a-SiO$_2$/a-HfO$_2$ interface with Nd–Zr oxide interlayer (cation ratio 75:25) | ML-r2SCAN (remark: a learned potential made the glass; this method failed a lab check; the HfO2 is largely crystalline) | threshold voltage shift: -0.46 V
amorphous SiO2/HfO2 with an oxide layer of 50% Tm and 50% Nd | ML-r2SCAN (remark: a learned potential made the glass; this method failed a lab check; the HfO2 is largely crystalline) | threshold voltage shift: -0.42 V
a-SiO$_2$/a-HfO$_2$ interface with Mo–V oxide interlayer (cation ratio 75:25) | ML-r2SCAN (remark: a learned potential made the glass; this method failed a lab check; the HfO2 is largely crystalline) | threshold voltage shift: -0.24 V
a-SiO$_2$/a-HfO$_2$ interface with Na–Mg oxide interlayer (cation ratio 75:25) | ML-r2SCAN (remark: a learned potential made the glass; this method failed a lab check; the HfO2 is largely crystalline) | threshold voltage shift: -1.32 V
a-SiO$_2$/a-HfO$_2$ interface with Rb–Sr oxide interlayer (cation ratio 75:25) | ML-r2SCAN (remark: a learned potential made the glass; this method failed a lab check; the HfO2 is largely crystalline) | threshold voltage shift: -2.01 V
amorphous SiO2/HfO2 with an oxide layer of 75% Cs and 25% Be | ML-r2SCAN (remark: a learned potential made the glass; this method failed a lab check; the HfO2 is largely crystalline) | threshold voltage shift: -1.91 V
a-SiO$_2$/a-HfO$_2$ interface with Ge–Ce oxide interlayer (cation ratio 75:25) | ML-r2SCAN (remark: a learned potential made the glass; this method failed a lab check; the HfO2 is largely crystalline) | threshold voltage shift: -0.30 V
amorphous SiO2/HfO2 with an oxide layer of 75% Ca and 25% Lu | ML-r2SCAN (remark: a learned potential made the glass; this method failed a lab check; the HfO2 is largely crystalline) | threshold voltage shift: -0.74 V
a-SiO$_2$/a-HfO$_2$ interface with Na–Sn oxide interlayer (cation ratio 75:25) | ML-r2SCAN (remark: a learned potential made the glass; this method failed a lab check; the HfO2 is largely crystalline) | threshold voltage shift: -1.26 V
a-SiO$_2$/a-HfO$_2$ interface with Nd–Mo oxide interlayer (cation ratio 75:25) | ML-r2SCAN (remark: a learned potential made the glass; this method failed a lab check; the HfO2 is largely crystalline) | threshold voltage shift: -0.45 V
a-SiO$_2$/a-HfO$_2$ interface with Gd–Sm oxide interlayer (cation ratio 50:50) | ML-r2SCAN (remark: a learned potential made the glass; this method failed a lab check; the HfO2 is largely crystalline) | threshold voltage shift: -0.48 V
a-SiO$_2$/a-HfO$_2$ heterostructure with a ternary oxide interlayer of 50 cation% Sr and 50 cation% Ta at a cation sheet density of 10.9×10¹⁴ cm⁻² | ML-r2SCAN (remark: a learned potential made the glass; this method failed a lab check; the HfO2 is largely crystalline) | threshold voltage shift: -0.64 V
amorphous SiO2/HfO2 with an oxide layer of 75% Ba and 25% Al | ML-r2SCAN (remark: a learned potential made the glass; this method failed a lab check; the HfO2 is largely crystalline) | threshold voltage shift: -1.08 V
a-SiO$_2$/a-HfO$_2$ interface with Ho–Tl oxide interlayer (cation ratio 50:50) | ML-r2SCAN (remark: a learned potential made the glass; this method failed a lab check; the HfO2 is largely crystalline) | threshold voltage shift: -0.78 V
a-SiO$_2$/a-HfO$_2$ interface with Ba–Nd oxide interlayer (cation ratio 75:25) | ML-r2SCAN (remark: a learned potential made the glass; this method failed a lab check; the HfO2 is largely crystalline) | threshold voltage shift: -1.20 V
a-SiO$_2$/a-HfO$_2$ interface with Ti–Ca oxide interlayer (cation ratio 75:25) | ML-r2SCAN (remark: a learned potential made the glass; this method failed a lab check; the HfO2 is largely crystalline) | threshold voltage shift: -0.27 V
amorphous SiO2/HfO2 with an oxide layer of Cs | ML-r2SCAN (remark: a learned potential made the glass; this method failed a lab check; the HfO2 is largely crystalline) | threshold voltage shift: -2.19 V
a-SiO$_2$/a-HfO$_2$ interface with Te–Sr oxide interlayer (cation ratio 75:25) | ML-r2SCAN (remark: a learned potential made the glass; this method failed a lab check; the HfO2 is largely crystalline) | threshold voltage shift: -0.89 V
a-SiO$_2$/a-HfO$_2$ interface with Ag–Tl oxide interlayer (cation ratio 50:50) | ML-r2SCAN (remark: a learned potential made the glass; this method failed a lab check; the HfO2 is largely crystalline) | threshold voltage shift: -1.01 V
a-SiO$_2$/a-HfO$_2$ heterostructure with a ternary oxide interlayer of 50 cation% Cs and 50 cation% Sc at a cation sheet density of 3.6×10¹⁴ cm⁻² | ML-r2SCAN (remark: a learned potential made the glass; this method failed a lab check; the HfO2 is largely crystalline) | threshold voltage shift: -1.09 V
a-SiO$_2$/a-HfO$_2$ interface with Ra–C oxide interlayer (cation ratio 75:25) | ML-r2SCAN (remark: a learned potential made the glass; this method failed a lab check; the HfO2 is largely crystalline) | threshold voltage shift: -1.20 V
amorphous SiO2/HfO2 with an oxide layer of 50% Mg and 50% Zr | ML-r2SCAN (remark: a learned potential made the glass; this method failed a lab check; the HfO2 is largely crystalline) | threshold voltage shift: -0.19 V
a-SiO$_2$/a-HfO$_2$ interface with Eu–Lu oxide interlayer (cation ratio 75:25) | ML-r2SCAN (remark: a learned potential made the glass; this method failed a lab check; the HfO2 is largely crystalline) | threshold voltage shift: -0.38 V
amorphous SiO2/HfO2 with an oxide layer of 75% Ga and 25% Po | ML-r2SCAN (remark: a learned potential made the glass; this method failed a lab check; the HfO2 is largely crystalline) | threshold voltage shift: -0.29 V